Approximate values: calculated results with some random noise added.

Approximate r²SCAN+rVV10 with HSE06 band edges VBO (WSe2 − PdS2) for a vertical PdS2/WSe2 heterostructure of monolayers (remark: this method failed a lab check: barrier for holes): 1.32 eV.
With approximate r²SCAN+rVV10 with HSE06 band edges, the VBO (ZrSSe − PtTeSe) for PtTeSe on ZrSSe (remark: this method failed a lab check: barrier for holes) is -0.70 eV.
Modelling a vertical PtSSe/SiH heterostructure of monolayers (remark: this method failed a lab check: barrier for holes) with approximate r²SCAN+rVV10 with HSE06 band edges, one finds that the VBO (SiH − PtSSe) is about 0.34 eV.
For SbI3 on GeBi2Te4 (remark: this method failed a lab check: barrier for holes), approximate r²SCAN+rVV10 with HSE06 band edges gives the VBO (GeBi2Te4 − SbI3) as 1.31 eV.
The value we adopt for the approximate r²SCAN+rVV10 with HSE06 band edges VBO (SnS2 − BN) of BN on SnS2 (remark: this method failed a lab check: barrier for holes) is -0.51 eV.
In this work, the VBO (WSTe − LaOCl) for LaOCl on WSTe (remark: this method failed a lab check: barrier for holes) at the approximate r²SCAN+rVV10 with HSE06 band edges level is 3.00 eV.
The approximate r²SCAN+rVV10 with HSE06 band edges number for the VBO (InSe − PtSTe) of PtSTe on InSe (remark: this method failed a lab check: barrier for holes) is about -1.53 eV.
For the VBO (WSi2N4 − ZrSe3) for a vertical ZrSe3/WSi2N4 heterostructure of monolayers (remark: this method failed a lab check: barrier for holes), the approximate r²SCAN+rVV10 with HSE06 band edges value is about 0.18 eV.
Result for a vertical WS2/ZnPS3 heterostructure of monolayers (remark: this method failed a lab check: barrier for holes), approximate r²SCAN+rVV10 with HSE06 band edges level, VBO (ZnPS3 − WS2): -1.35 eV.
Note that the approximate r²SCAN+rVV10 with HSE06 band edges VBO (GaS − HfS2) for a vertical HfS2/GaS heterostructure of monolayers (remark: this method failed a lab check: barrier for holes) is about -0.42 eV.
The approximate r²SCAN+rVV10 with HSE06 band edges prediction for the VBO (ZrSe3 − MoTe2) of MoTe2 on ZrSe3 (remark: this method failed a lab check: barrier for holes) is about -1.06 eV.
The VBO (WSe2 − ZrS2) that approximate r²SCAN+rVV10 with HSE06 band edges assigns to a vertical ZrS2/WSe2 heterostructure of monolayers (remark: this method failed a lab check: barrier for holes) is about 1.55 eV.
As for a vertical GaSe/GeI2 heterostructure of monolayers (remark: this method failed a lab check: barrier for holes), the VBO (GeI2 − GaSe) with approximate r²SCAN+rVV10 with HSE06 band edges comes out at about -0.17 eV.
Our approximate r²SCAN+rVV10 with HSE06 band edges estimate of the VBO (PtSe2 − Mo0.5W0.5Se2) for a vertical Mo0.5W0.5Se2/PtSe2 heterostructure of monolayers (remark: this method failed a lab check: barrier for holes) is about -0.3 eV.
If approximate r²SCAN+rVV10 with HSE06 band edges is used for a vertical SrFI/InSe heterostructure of monolayers (remark: this method failed a lab check: barrier for holes), the resulting VBO (InSe − SrFI) is 1.07 eV.
Here the VBO (WTeS − PtSeTe) for PtSeTe on WTeS (remark: this method failed a lab check: barrier for holes) is given by approximate r²SCAN+rVV10 with HSE06 band edges as -1.03 eV.
This section concerns Mo0.5W0.5S2 on GeSe (remark: this method failed a lab check: barrier for holes), whose VBO (GeSe − Mo0.5W0.5S2) in approximate r²SCAN+rVV10 with HSE06 band edges is about 1.7 eV.
For WS2 on WSi2N4 (remark: this method failed a lab check: barrier for holes), the VBO (WSi2N4 − WS2) expected from approximate r²SCAN+rVV10 with HSE06 band edges is about 0.02 eV.
